Surrogate-model predictions

We ran ML-estimated r2SCAN+rVV10 on VH2(111) on Cu2MgSiS4(110) (remark: this method failed a lab check: work of separation) and found that its work per unit area to separate the interface into two free surfaces is 0.41 J/m2.

When Fd-3m Ti2C(111) on I41/amd ThSiO4(110) is calculated with ML-estimated r2SCAN+rVV10 (remark: this method failed a lab check: work of separation), the work per unit area to separate the interface into two free surfaces is 2.6 J/m2.

We ran ML-estimated r2SCAN+rVV10 on Tl(0001) in contact with HfO2(100) (polar orthorhombic hafnia type) (remark: this method failed a lab check: a work of adhesion's change between two substrates) and found that its reversible work per unit area to separate the interface into two free surfaces is 0.54 J/m2.

When Fm-3m Au(100) on P4/mmm BaNb7O9(001) is calculated with ML-estimated r2SCAN+rVV10, the work per unit area to separate the interface into two free surfaces is 1.42 J/m2.

We ran ML-estimated r2SCAN+rVV10 on YGa2(10-11) on PtSn(10-10) and found that its work per unit area to separate the interface into two free surfaces is 1.85 J/m2.

When I4/mcm Nb5Si3(101) on Pm-3m ThRh3(111) is calculated with ML-estimated r2SCAN+rVV10, the work per unit area to separate the interface into two free surfaces is 4.18 J/m2.

We ran ML-estimated r2SCAN+rVV10 on HfC(100) on WN(10-12) and found that its work per unit area to separate the interface into two free surfaces is 3.34 J/m2.

We ran ML-estimated r2SCAN+rVV10 on I4/mmm HfH2(101) on Fm-3m PtSn2(111) and found that its work per unit area to separate the interface into two free surfaces is 1.43 J/m2.

We ran ML-estimated r2SCAN+rVV10 on Au(110) on α-W(100) and found that its work per unit area to separate the interface into two free surfaces is 3.98 J/m2.

When LuPd(100) on FeNi3(100) is calculated with ML-estimated r2SCAN+rVV10, the work per unit area to separate the interface into two free surfaces is 4.13 J/m2.

When Hf(0001) on NiSb(10-11) is calculated with ML-estimated r2SCAN+rVV10, the work per unit area to separate the interface into two free surfaces is 3.49 J/m2.

When Zr(0001) in contact with CuAl2-structured Ta2Si(112) is calculated with ML-estimated r2SCAN+rVV10 (remark: this method has passed no lab check, and failed one on pairs that react), the reversible work per unit area to separate the interface into two free surfaces is 4.24 J/m2.

When Pt2Ge3(100) on Cu(110) is calculated with ML-estimated r2SCAN+rVV10, the work per unit area to separate the interface into two free surfaces is 2.86 J/m2.

We ran ML-estimated r2SCAN+rVV10 on PbCl2(001) on B(10-11) and found that its work per unit area to separate the interface into two free surfaces is 1.56 J/m2.

When Zr2Si(211) on RuSi(100) is calculated with ML-estimated r2SCAN+rVV10 (remark: this method failed a lab check: work of separation), the work per unit area to separate the interface into two free surfaces is 4.07 J/m2.

When Na(110) in contact with C(111) (diamond type) is calculated with ML-estimated r2SCAN+rVV10 (remark: this method failed its lab check), the reversible work per unit area to separate the interface into two free surfaces is 0.88 J/m2.

We ran ML-estimated r2SCAN+rVV10 on SrHg(100) on ThSe(100) and found that its work per unit area to separate the interface into two free surfaces is 0.9 J/m2.

We ran ML-estimated r2SCAN+rVV10 on TbZn(100) on NbAu2(11-20) and found that its work per unit area to separate the interface into two free surfaces is 3.54 J/m2.

When Mo(100) on KrF2(112) is calculated with ML-estimated r2SCAN+rVV10 (remark: this method failed a lab check: work of separation), the work per unit area to separate the interface into two free surfaces is 5.62 J/m2.

When hexagonal La(0001) on MgTiO3(01-12) is calculated with ML-estimated r2SCAN+rVV10 (remark: this method failed a lab check: work of separation), the work per unit area to separate the interface into two free surfaces is 1.57 J/m2.

We ran ML-estimated r2SCAN+rVV10 on Rh(100) on NaInSe2(10-14) (remark: this method failed a lab check: work of separation) and found that its work per unit area to separate the interface into two free surfaces is 2.03 J/m2.

We ran ML-estimated r2SCAN+rVV10 on CuAu(101) in contact with rock salt-structured CaO(001) (remark: this method failed a lab check: a work of adhesion's change between two substrates) and found that its reversible work per unit area to separate the interface into two free surfaces is 0.88 J/m2.

We ran ML-estimated r2SCAN+rVV10 on W(110) on In2O3(11−20) (corundum structure) (remark: this method failed a lab check: a work of adhesion's change between two substrates) and found that its reversible work per unit area to separate the interface into two free surfaces is 3.2 J/m2.

We ran ML-estimated r2SCAN+rVV10 on In(110) on Pd(110) and found that its work per unit area to separate the interface into two free surfaces is 3.71 J/m2.